Output of a DFT surrogate for possibly hypothetical materials (not simulated directly):

ML-r2SCAN meta-GGA run on SrPt(NbO4)2 (Pc, no. 7) (remark: without LO-TO splitting) finished: ω_max(Γ) = 870 cm⁻¹